# Properties predicted by machine learning for real and hypothetical materials

| crystal | functional | remark | Young's modulus [GPa] |
|---|---|---|---|
| Ti₀.₄₂Ge₀.₃Al₀.₂₈Ox glass | ML-r2SCAN+rVV10 | a learned potential made the glass | 105 |
| Te₀.₅₉Ta₀.₄₁Ox glass | ML-r2SCAN+rVV10 | a learned potential made the glass | 62 |
| Ta₀.₇₂Al₀.₂₂Zr₀.₀₆Ox glass | ML-r2SCAN+rVV10 | a learned potential made the glass | 97 |
| amorphous Al33Te53S14 | ML-r2SCAN+rVV10 | a learned potential made the glass | 27.3 |
| Si–As–Se–S glass (3 at.% Si, 33 at.% As, 42 at.% Se and 22 at.% S) | ML-r2SCAN+rVV10 | a learned potential made the glass | 14.0 |
| Si:H glass (26 at.% H, 2.818 g/cm3) | ML-r2SCAN+rVV10 | a learned potential made the glass | 149 |
| silicon-carbon glass (73 at.% Si and 27 at.% C, 2.656 g/cm3) | ML-r2SCAN+rVV10 | a learned potential made the glass | 179 |
| Ge–Te–S glass (25 at.% Ge, 58 at.% Te and 17 at.% S) | ML-r2SCAN+rVV10 | a learned potential made the glass | 19.7 |